Predictions of a model fitted to DFT for known or invented materials:

ML-r²SCAN predicts that the (0 0 1) face of RuHf₃N₂ in Immm has a work function of 2.66 eV. ML-r²SCAN gives TiGaBa₃N₄ in Pnna an estimated band gap of 0.00 eV. ML-r2SCAN+rVV10 predicts that amorphous SiMgOxNy (Si:Mg = 87:13, O:N = 31:69) (remark: a learned potential made the glass) has a Young's modulus of 194 GPa. ML-r2SCAN+rVV10 gives C6H7NO3S in Pca21 a formation energy of -0.32 eV per atom. ML-r2SCAN with hybrid band edges gives 1L-WSe₂ with an amorphous Si₀.₇Zn₀.₃O₁.₇ overlayer (remark: a learned potential made the glass; this method failed a lab check) an electron barrier of 1.26 eV. ML-r²SCAN predicts that LaMg3W2 in C2/m has a bulk modulus of 64 GPa. ML-r²SCAN predicts that Ba2Ag2As in C2/m has a plasma frequency of 1.71 eV. ML-r2SCAN+rVV10 predicts that amorphous As91Ti9 oxynitride with 75% N (remark: a learned potential made the glass) has a formation energy of -0.53 eV/atom.